ML estimates.

Task: estimate the ML-HSE06+SOC result for the SiGe (Ge content 65.625%)–SiGe (Ge content 75%) heterointerface on Ge(110) (remark: this method failed a lab check).
Answer: ΔE_v (first layer relative to the second layer) -0.1 eV

Task: estimate the ML-HSE06+SOC result for Si0.90625Ge0.09375/Si0.9375Ge0.0625 on Si0.25Ge0.75(110) (remark: this method failed a lab check).
Answer: ΔE_v (first layer relative to the second layer) 0.0 eV

Task: estimate the ML-HSE06+SOC result for the InGaAs (In content 43.75%)–AlAsSb (Sb content 62.5%) heterointerface on In0.875Al0.125P(001) (remark: this method failed a lab check).
Answer: ΔE_v (first layer relative to the second layer) -0.2 eV

Task: estimate the ML-HSE06+SOC result for In0.9375Ga0.0625As0.6875P0.3125/In0.8125Al0.1875As0.6875Sb0.3125 on GaSb(001) (remark: this method failed a lab check).
Answer: ΔE_v (first layer relative to the second layer) -0.2 eV

Task: estimate the ML-HSE06+SOC result for the In0.25Ga0.75As0.3125Sb0.6875–AlGaSb (Al content 93.75%) heterointerface on AlAs0.25Sb0.75(001) (remark: this method failed a lab check).
Answer: ΔE_v (first layer relative to the second layer) 0.2 eV

Q: What does ML-HSE06+SOC give for InP0.875Sb0.125/MgS on In0.75Al0.25As(001) (remark: this method failed a lab check)?
A: The ΔE_v (first layer relative to the second layer) is 2.0 eV.

Q: What does ML-HSE06+SOC give for the GaSb–GaAsSb (Sb content 6.25%) heterointerface on In0.625Al0.375As(001) (remark: this method failed a lab check)?
A: The ΔE_v (first layer relative to the second layer) is 0.5 eV.

Q: What does ML-HSE06+SOC give for the AlSb–AlGaN (Al content 6.25%) heterointerface on ZnO(0001) (remark: this method failed a lab check)?
A: The ΔE_v (first layer relative to the second layer) is 1.6 eV.

Task: estimate the ML-HSE06+SOC result for the InAs–InAlAs (In content 31.25%) heterointerface on GaAs(001) (remark: this method failed a lab check).
Answer: ΔE_v (first layer relative to the second layer) 0.6 eV

Task: estimate the ML-HSE06+SOC result for In0.5Al0.5As0.75Sb0.25/Al0.375Ga0.625Sb on InAs0.75P0.25(110) (remark: this method failed a lab check).
Answer: ΔE_v (first layer relative to the second layer) -0.6 eV

Q: What does ML-HSE06+SOC give for the CdMgSe (Cd content 18.75%)–AlAsSb (Sb content 81.25%) heterointerface on InP(110) (remark: this method failed a lab check)?
A: The ΔE_v (first layer relative to the second layer) is -2.1 eV.

Q: What does ML-HSE06+SOC give for In0.5Ga0.5Sb/In0.9375Ga0.0625P on InP(001) (remark: this method failed a lab check)?
A: The ΔE_v (first layer relative to the second layer) is 1.4 eV.

Q: What does ML-HSE06+SOC give for the Al0.1875Ga0.8125As0.75P0.25–AlAs heterointerface on GaAs(001) (remark: this method failed a lab check)?
A: The ΔE_v (first layer relative to the second layer) is 0.4 eV.

Task: estimate the ML-HSE06+SOC result for the AlN–Mg0.1875Cd0.0625Zn0.75O heterointerface on GaN(0001) (remark: this method failed a lab check).
Answer: ΔE_v (first layer relative to the second layer) -0.5 eV

Q: What does ML-HSE06+SOC give for In0.125Ga0.875As/In0.6875Al0.3125P on InP(110) (remark: this method failed a lab check)?
A: The ΔE_v (first layer relative to the second layer) is 0.6 eV.

Task: estimate the ML-HSE06+SOC result for the SiGe (Ge content 84.375%)–GaAs heterointerface on Si(001) (remark: this method failed a lab check).
Answer: ΔE_v (first layer relative to the second layer) 0.4 eV